At the ML-r2SCAN with hybrid band edges level, amorphous Sr0.6Si0.4O1.02N0.25 on a 3C-SiC substrate (remark: a learned potential made the glass; this method failed a lab check) shows an electron barrier of 2.43 eV.

At the ML-r2SCAN+rVV10 level, a rhodium(111)/dimolybdenum carbide (111) stack (remark: this method failed a lab check) shows a work of separation of 4.26 J/m².

At the ML-r2SCAN level, scandium monoselenide deposited on InAlAs2(110) shows an interface energy of 0.12 J/m².

At the ML-r2SCAN level, NiTi3S6 [P31m] shows a predicted band gap of 0.00 eV.

At the ML model of a dielectric-dependent hybrid + spin-orbit coupling level, the interface of strontium hafnate with potassium niobate, coherently strained to (001)-oriented SrTiO3 (remark: this method failed a lab check) shows a hole barrier from the first layer into the second of -0.25 eV.

At the ML-r2SCAN level, Zn8Pd3Pt9O32 [R3c] shows a predicted band gap of 1.11 eV.

According to ML-r2SCAN+rVV10 with HSE06 band edges, Pnnm CrB4(001) on Fm-3m CaO(100) (remark: this method failed a lab check) has an electron barrier of 2.07 eV.

According to ML-r2SCAN, ScNi deposited on SiGe(100) has an interface energy of -0.54 J/m².